ML-r2SCAN with HSE06 band edges predicts that Na on Li's site in Li8N2Se [I41md] (in the growth that favours it most) (remark: further charges may be stable) has a formation energy (charge 0, Fermi level at VBM) of 0.42 eV.
ML-r2SCAN+rVV10 with HSE06 band edges predicts that the fluorine self-interstitial in monoclinic C16H18FN [C2, #5] (optimal growth conditions for forming the defect) (remark: further charges may be stable) has a formation energy (charge 0, Fermi level at VBM) of 1.91 eV.
ML-r2SCAN with HSE06 band edges predicts that a gallium-on-phosphorus antisite in cubic GaP [F-43m, #216] (optimal growth conditions for forming the defect) (remark: further charges may be stable) has a formation energy (charge 0, Fermi level at VBM) of 1.99 eV.
ML-r2SCAN with HSE06 band edges gives an oxygen-on-phosphorus substitution in orthorhombic CoPTe [Pbca, #61] (optimal growth conditions for forming the defect) (remark: further charges may be stable) a formation energy (charge 0, Fermi level at VBM) of 2.77 eV.
ML-r2SCAN+rVV10 with HSE06 band edges gives the fluorine self-interstitial in triclinic CuAs2F12 [P-1, #2] (optimal growth conditions for forming the defect) (remark: further charges may be stable) a formation energy (charge 0, Fermi level at VBM) of 2.23 eV.
ML-r2SCAN with HSE06 band edges gives F on O's site in MnO2 [P2] (in the growth that favours it most) (remark: further charges may be stable) a formation energy (charge 0, Fermi level at VBM) of 0.65 eV.
ML-r2SCAN with HSE06 band edges predicts that an aluminum-on-magnesium substitution in monoclinic Pb3Mg2O8 [C2/m, #12] (optimal growth conditions for forming the defect) (remark: further charges may be stable) has a formation energy (charge 0, Fermi level at VBM) of 0.77 eV.
ML-r2SCAN with HSE06 band edges predicts that a sulfur vacancy in trigonal MgPoS3 [P-31m, #162] (optimal growth conditions for forming the defect) (remark: further charges may be stable) has a formation energy (charge 0, Fermi level at VBM) of 1.27 eV.
ML-r2SCAN with HSE06 band edges gives a silicon-on-gallium substitution in monoclinic Ga2CaO4 (optimal growth conditions for forming the defect) (remark: further charges may be stable) a formation energy (charge 0, Fermi level at VBM) of 1.59 eV.
ML-r2SCAN+rVV10 with HSE06 band edges gives a bismuth-on-selenium antisite in orthorhombic Bi2Se3 [Pnma, #62] (optimal growth conditions for forming the defect) (remark: further charges may be stable) a formation energy (charge 0, Fermi level at VBM) of 1.14 eV.
ML-r2SCAN with HSE06 band edges gives Cl on O's site in TbTaO4 [C2/c] (in the growth that favours it most) (remark: further charges may be stable) a formation energy (charge 0, Fermi level at VBM) of 2.78 eV.
ML-r2SCAN+rVV10 with HSE06 band edges gives a neodymium-on-scandium substitution in orthorhombic ScAsS3 [Pnma, #62] (optimal growth conditions for forming the defect) (remark: further charges may be stable) a formation energy (charge 0, Fermi level at VBM) of 0.97 eV.
ML-r2SCAN with HSE06 band edges gives F on O's site in HfSn3O8 [Pmmm] (in the growth that favours it most) (remark: further charges may be stable) a formation energy (charge 0, Fermi level at VBM) of 0.83 eV.
ML-r2SCAN with HSE06 band edges gives a phosphorus-on-arsenic antisite in orthorhombic ZnSiAsP [I212121, #24] (optimal growth conditions for forming the defect) (remark: further charges may be stable) a formation energy (charge 0, Fermi level at VBM) of -0.04 eV.
ML-r2SCAN+rVV10 with HSE06 band edges gives hydrogen at an interstitial site in triclinic CuP10 [P-1, #2] (optimal growth conditions for forming the defect) (remark: further charges may be stable) a formation energy (charge 0, Fermi level at VBM) of 1.81 eV.
ML-r2SCAN+rVV10 with HSE06 band edges predicts that N on Te's site in CsNaTe [P4/nmm] (in the growth that favours it most) (remark: further charges may be stable) has a formation energy (charge 0, Fermi level at VBM) of 2.69 eV.